ML-r²SCAN predicts that Ba3La6In9Co2Rh4 [C2/m, monoclinic] has a predicted band gap of 0.00 eV.

ML-r²SCAN gives the (01-18) surface of AlZr4N5 [R-3m] a surface energy of 1.52 J/m².

ML-HSE predicts that copper(II) aluminate [Imma, orthorhombic] has an electronic permittivity of 3.47.

ML-r²SCAN predicts that Ti5Nb9Ga3PdPt14 [Pmm2] has a bulk modulus of 224 GPa.

ML-r2SCAN with HSE06 band edges predicts that the O-terminated diamond(111)/CuSe2 interface (remark: this method failed a lab check) has an electron barrier of 3.54 eV.

ML-r²SCAN predicts that KS2 [I-42d] (at 300 K) has an isotopically pure lattice thermal conductivity of 0.51 W/(m K).

ML-HSE predicts that Y4N2Te2Se [C2/m] has a predicted band gap of 1.22 eV.

ML-r2SCAN+rVV10 gives the (010) surface plane of PtTeSe4 [C2/m, monoclinic] a work function of 5.21 eV.

ML-r²SCAN predicts that SnO_x-inserted amorphous SiO2/HfO2 at a cation dose of 10.9×10¹⁴ cm⁻² (remark: a learned potential made the glass; this method failed a lab check; the HfO2 is largely crystalline) has a threshold shift of -0.016 V.

ML-r2SCAN with HSE06 band edges predicts that nickel on the calcium site (Ni_{Ca}) in calcium sulphate [Cmcm, orthorhombic] (in the growth regime where the defect forms most readily) (remark: further charges may be stable) has a formation energy with Fermi level in mid gap of 0.60 eV.

ML-r2SCAN+rVV10 predicts that F-43m BAs(110) on R-3m MgCN2(01-12) (remark: this method failed a lab check) has a work of separation of 0.57 J/m².

an ML model of a dielectric-dependent hybrid + spin-orbit coupling predicts that the β-AlIn0.25Ga0.75O3/β-Al1.25In0.25Ga0.5O3 interface, strained to β-Al0.25In0.25Ga1.5O3 (010) (remark: this method failed a lab check) has an electron barrier from the first layer into the second of 0.12 eV.